A machine-learned model estimated all of the following values to approximate the stated functional; they are not calculations or measurements. Some random noise has been added.

Within the ML-HSE06 approximation, the neutral complex binding energy for a pair of adjacent defects in monolayer MoS2 comprising Mg on the Mo sublattice and an extra Fe atom on the monolayer takes the value about 2.42 eV.
Checked the ML-r2SCAN dopant segregation energy (best interface site relative to the semiconductor interior, negative if the interface is preferred) for substitutional Sn in the interfacial region of VSn2/Ge(111) (remark: an idealized interface) and got -0.2 eV.
Entry for N on a host lattice site sitting between the Rh2Ge film and the Si(001) surface (remark: an idealized interface): ML-r2SCAN segregation energy (minimum dopant energy over interface sites minus its energy within the semiconductor) = -1.6 eV.
This section concerns the complex formed by a lithium-on-aluminum substitution and the oxygen self-interstitial in rhombohedral perovskite lanthanum aluminate, whose binding energy (positive if they attract) (between neutral defects) in ML-HSE06 is about 0.6 eV.
ML-r2SCAN best-site segregation energy (interface minus semiconductor interior) for an interstitial Ta atom located at the Si(111)/Ni5Ga3 boundary (remark: an idealized interface): -2.9 eV.
Next is the N-Cr pair (N_Si–Crᵢ) in diamond cubic silicon (Fd3̄m), where ML-HSE06 puts the pairing energy for neutral pair from neutral constituents (positive means attraction) at 1.8 eV.
The table lists the ML-HSE06 binding energy of the complex (neutral pair from neutral constituents, isolated defects minus complex) for Cu on Si's site next to Zn on Si's site in diamond cubic Si (Fd-3m) as 1.0 eV.
Density functional theory with ML-r2SCAN+rVV10 puts the relaxed work of separation (cost per unit area of detaching the film, with the impurity on the more favourable face) for Al(001) on TaSi2(0001) (C40 type) with 5.1e14 atoms/cm² of C where the two meet (remark: this method has passed no lab check, and failed one on pairs that react) at about 2.6 J m-2.
In this work, the segregation energy per dopant atom for a single Mo interstitial at the boundary between Si(001) and a film of a-Ta0.6Si0.4O2.3 (remark: an idealized interface; a learned potential made the glass) at the ML-r2SCAN level is 0.57 eV.
ML-r2SCAN+rVV10 | an overlayer of Au(001) on VB(111) (CrB type) with H at 1/3 monolayer coverage at the buried interface (remark: this method has passed no lab check, and failed one on pairs that react) | relaxed work of separation (cost per unit area of detaching the film, with the impurity on the more favourable face) | about 2.33 J m-2
The ML-HSE06 functional places the total binding energy (fully separated minus clustered, neutral charge states throughout) for the dopant-decorated vacancy In3ZnV in diamond-cubic Ge (Fd-3m) at about 4.16 eV.
